Neural-network predictions for real and hypothetical materials

| Formula | Space group | System | Functional | Remark | Result |
|---|---|---|---|---|---|
| Al₀.₄₃₇₅Ga₀.₅₆₂₅P₀.₈₁₂₅Sb₀.₁₈₇₅/In₀.₄₃₇₅Ga₀.₅₆₂₅As₀.₉₃₇₅P₀.₀₆₂₅, coherently strained to (001)-oriented GaAs | - | - | ML-HSE06+SOC | this method failed a lab check | hole barrier from the first layer into the second -0.34 eV |
| PbV₂O₆ | R3̄m | - | ML-DFT-r2SCAN | - | shear modulus 28.4 GPa |
| ZrAlZn₂Re₂Ru₂ | P4mm | - | ML-DFT-r2SCAN | - | predicted band gap 0.00 eV |
| TlPd2GaF8 | Pmmm | - | ML-DFT-HSE06 | - | predicted band gap 2.72 eV |
| Sc2C | Cm | - | ML-PBEsol+SOC | - | resistivity at 300 K 50 μΩ cm |
| CsGeB₃O₇ | Pna2₁ | - | ML-PBE0 | - | static dielectric constant 5.44 |
| TiAl-terminated antiperovskite-structured Ti₃AlC(111) with a Pt(001) overlayer | - | - | ML-r2SCAN+rVV10 | this method failed a lab check | work of separation 6.24 J/m² |
| K₆Sc₃Cu₃Te₅Au₂ | P2₁/m | temperature: 300 | ML-DFT-r2SCAN | - | mean lattice thermal conductivity with one isotope of each element at 300 K by the Boltzmann equation in r2SCAN 0.70 W/(m K) |
| TiAl₃(001)/BAsO₄(100) | - | - | ML-r2SCAN+rVV10 with HSE06 band edges | this method failed a lab check | electron barrier 1.50 eV |
| non-crystalline Si₉B₈₅H₆ (2.680 g/cm3) | - | - | ML-r2SCAN+rVV10 | a learned potential made the glass | formation energy 0.28 eV/atom |
| non-crystalline As₄₆Ge₆Te₄₈ | - | - | ML-r2SCAN+rVV10 | a learned potential made the glass | Young's modulus 20.5 GPa |
| InAs0.9375Sb0.0625/Al0.5625Ga0.4375As0.0625Sb0.9375 on In0.625Al0.375As(001) | - | - | ML-HSE06+SOC | this method failed a lab check | electron barrier from the first layer into the second 1.18 eV |
| PbBa2Br6 | P-31m | - | ML-DFT-r2SCAN | without LO-TO splitting | highest zone-center phonon frequency 141 cm⁻¹ |
| CaMgNi₂C₄O₁₂ | R32 | - | ML-DFT-r2SCAN | - | mean electron effective mass 9.8 electron masses |
| Gd₂Ti₂O₇(110)/SrZn₂As₂(101̄1) interface | - | - | ML-r2SCAN+rVV10 | this method failed a lab check | work of separation 0.66 J/m² |
| NaAg₃Ti₂O₆ | C2/m | - | ML-r2SCAN+U | - | static dielectric constant 18.9 |
| NiRh₂O₄ | P4₂nm | point defect Vac_Ni×, μ_Ni at the Ni-rich limit | ML-DFT-r2SCAN | - | formation energy 2.06 eV |
| Hg₅In₂S₈(100) | C2 | - | ML-r2SCAN+rVV10 | - | ionization potential 6.03 eV |
| non-crystalline Sb₉Ge₁₂Te₇₆Se₃ | - | - | ML-r2SCAN+rVV10 | a learned potential made the glass | density 5.60 g/cm³ |
| AgGaO2 | P63/mmc | Si on Ga's site | ML-r2SCAN with HSE06 band edges | further charges may be stable | transition level above valence band (0/-1) 2.47 eV |
| Ir on top of SiGe(001) | - | - | ML-r2SCAN with HSE06 band edges | this method failed a lab check | electron barrier 0.80 eV |
| Tc₃W in contact with a-HfO₂ | - | - | ML-DFT-r2SCAN | a learned potential made the glass; this method failed a lab check | effective work function 4.03 eV |
| non-crystalline Ti₄₅H₃₇Si₁₈ (1.795 g/cm3) | - | - | ML-DFT-r2SCAN | a learned potential made the glass | static dielectric constant 15.0 |
| Ba₂Hf₃Ni₁₀Pt₅ | Cmmm | - | ML-DFT-r2SCAN | - | predicted band gap 0.00 eV |